Estimates from a network trained on simulations for possibly hypothetical materials (not simulated directly)

Formula  Space group  Functional  Remark  Result
Co₄V₃O₁₂  Ibam  ML-r2SCAN meta-GGA  -  predicted band gap 0.22 eV
Cu₂₄Al₇Sb  Pm3̄m  ML-r2SCAN meta-GGA  -  B_0 148 GPa
Ba2Sr4Bi3As3Se15  Cmc21  ML-r2SCAN+rVV10  -  electron band mass 0.33 mₑ
InAsSb (Sb fraction 0.0625)/InGaAs (In fraction 0.8125) heterostructure, (001) orientation, at the in-plane lattice constant of InP  -  ML-HSE06 + SOC  this method failed a lab check  band offset VBM(InAs₀.₉₃₇₅Sb₀.₀₆₂₅) − VBM(In₀.₈₁₂₅Ga₀.₁₈₇₅As) 0.16 eV
R-3m Sr2NBr(0001) on I4/mmm SrO2(001)  -  ML-r2SCAN+rVV10 with HSE06 band edges  -  band offset VBM(Sr₂NBr) − VBM(SrO₂) 0.27 eV
Dy₃Mn₆InGe₈  P1  ML-r2SCAN meta-GGA  4f levels left out  predicted band gap 0.00 eV
Cu(111)/K-ended KMgF₃(001) interface  -  ML-r2SCAN+rVV10 with HSE06 band edges  -  φ_Bn 5.79 eV
PtSi on diamond(111)  -  ML-r2SCAN meta-GGA  -  interfacial energy γ 3.20 J/m2
Zr5Pt  Pnma  ML-r2SCAN meta-GGA  -  E_form -0.38 eV/atom
La₄GaSn  P4/mcc  ML-r2SCAN meta-GGA  -  plasma energy ħω_p 2.37 eV
amorphous tungsten-silicon-boron (73 at.% W, 5 at.% Si and 22 at.% B)  -  ML-r2SCAN meta-GGA  a learned potential made the glass  ρ 16.43 g cm⁻³
BeZnTeSe  P-1  ML-r2SCAN meta-GGA  -  electronic contribution to the dielectric constant from r2SCAN 6.64